Approximate values from a learned model

When a (111)-oriented FeRh5 surface (Cmmm) is calculated with an ML model of the study of adsorption in HSE06+D4 (starting from r2SCAN+rVV10's structures), the adsorption energy of H by HSE06+D4 is -0.8 eV.
When a (10-11)-oriented Pd3Se8 surface (R-3) is calculated with ML-RPBE, the adsorption energy of OOH by RPBE is 4.3 eV.
When a (211)-oriented Mg3MnRh4 surface (Im-3m) is calculated with an ML model of the study of adsorption in HSE06+D4 (starting from r2SCAN's structures), the adsorption energy of CO by HSE06+D4 is -2.7 eV.
We ran an ML model of the study of adsorption in HSE06+D4 (starting from r2SCAN's structures) on the (103) surface of SrAg2Sn5Te8 (I4/mmm) and found that its adsorption energy of CO by HSE06+D4 is -0.4 eV.
We ran an ML model of the study of adsorption in HSE06+D4 (starting from r2SCAN+rVV10's structures) on a (001)-oriented NaAgPuS3 surface (P21/m) and found that its adsorption energy of S by HSE06+D4 is 0.5 eV.
When a (10-10)-oriented MoRh6Ge surface (P-6m2) is calculated with an ML model of the study of adsorption in HSE06 (starting from r2SCAN+rVV10's structures), the adsorption energy of CO by HSE06 is -2.1 eV.
We ran an ML model of the study of adsorption in HSE06 (starting from r2SCAN's structures) on a (101)-oriented ScTiCo4Al2 surface (P4/mmm) and found that its adsorption energy of O by HSE06 is -2.0 eV.
When a (213)-oriented Ni9CdInSnN3 surface (Amm2) is calculated with ML-RPBE, the adsorption energy of H by RPBE is -0.5 eV.
When a (100)-oriented LaRh2Sn4 surface (Pnma) is calculated with ML-RPBE, the adsorption energy of CO by RPBE is -1.0 eV.
We ran ML-RPBE on a (20-1)-oriented Y3PdSn3 surface (C2/m) and found that its adsorption energy of S by RPBE is -2.0 eV.
We ran an ML model of the study of adsorption in HSE06+D4 (starting from r2SCAN's structures) on a (100)-oriented CaMg8Cu4 surface (I4/mmm) and found that its adsorption energy of O by HSE06+D4 is -2.4 eV.
We ran an ML model of the study of adsorption in HSE06 (starting from r2SCAN's structures) on a (201)-oriented MnSn7O16 surface (P2/m) and found that its adsorption energy of CO by HSE06 is -0.8 eV.
We ran ML-DFT (r2SCAN) on a (110)-oriented Ca2LaMn8O14 surface (Fm-3m) and found that its adsorption energy of O by r2SCAN is 0.4 eV.
When the (010) surface of BaSrMgSb2 (Cmc21) is calculated with ML-RPBE, the adsorption energy of S by RPBE is -1.0 eV.
We ran an ML model of the study of adsorption in HSE06+D4 (starting from r2SCAN's structures) on a (110)-oriented Ta4GaB surface (P4/mcc) and found that its adsorption energy of H by HSE06+D4 is -1.2 eV.
When the (001) surface of Pt7Ga2Sn (I4/mmm) is calculated with an ML model of the study of adsorption in HSE06 (starting from r2SCAN+rVV10's structures), the adsorption energy of CO by HSE06 is -1.6 eV.
When a (112)-oriented Mg2Ir3PdSi4 surface (P-4m2) is calculated with ML-DFT (r2SCAN), the adsorption energy of S by r2SCAN is -1.8 eV.
When a (20-21)-oriented ScRu6P4 surface (P-6m2) is calculated with ML-DFT (r2SCAN), the adsorption energy of CO by r2SCAN is -2.7 eV.
We ran ML-RPBE on a (113)-oriented ordered Pt2Ge0.5Si0.5 surface (P4/mmm) and found that its adsorption energy of S by RPBE is -0.8 eV.
When the (210) surface of ZrTaGa4 (Pmma) is calculated with ML-DFT (r2SCAN), the adsorption energy of H by r2SCAN is -0.6 eV.
We ran ML-RPBE on a (100)-oriented Y12Ni6Tl surface (Im-3) and found that its adsorption energy of S by RPBE is -3.6 eV.
We ran an ML model of the study of adsorption in HSE06+D4 (starting from r2SCAN's structures) on a (170)-oriented Lu2PbO5 surface (Cmcm) and found that its adsorption energy of F by HSE06+D4 is 0.9 eV.
We ran an ML model of the study of adsorption in HSE06+D4 (starting from r2SCAN's structures) on a (001)-oriented Bi8Er7S15 surface (Pm) and found that its adsorption energy of S by HSE06+D4 is -0.4 eV.
We ran ML-DFT (r2SCAN) on a (10-10)-oriented Al6In2Si4Tc4Sn3 surface (P63mc) and found that its adsorption energy of O by r2SCAN is -1.5 eV.
When a (103)-oriented Ba2Co4SnSi3 surface (P4mm) is calculated with ML-RPBE, the adsorption energy of S by RPBE is -2.0 eV.
When the (100) surface of Sc2AgGa (P21/m) is calculated with ML-RPBE, the adsorption energy of CH3 by RPBE is 0.2 eV.
When a (01-11)-oriented Sr2Ni4GeSi surface (P-3m1) is calculated with ML-DFT (r2SCAN), the adsorption energy of F by r2SCAN is -2.5 eV.
We ran ML-RPBE on the (010) surface of TmPd4Ge (Cmmm) and found that its adsorption energy of H by RPBE is -0.1 eV.
We ran an ML model of the study of adsorption in HSE06+D4 (starting from r2SCAN+rVV10's structures) on a (010)-oriented FeCu5 surface (Cmmm) and found that its adsorption energy of CO by HSE06+D4 is -1.1 eV.
When a (10-10)-oriented TiReGe surface (P-62m) is calculated with ML-DFT (r2SCAN), the adsorption energy of CO by r2SCAN is -2.8 eV.
When a (110)-oriented Cu2ZrSe3 surface (C2/m) is calculated with ML-RPBE, the adsorption energy of O by RPBE is 1.0 eV.
We ran ML-RPBE on a (12-32)-oriented KNaIn2S4 surface (R-3m) and found that its adsorption energy of H by RPBE is 0.8 eV.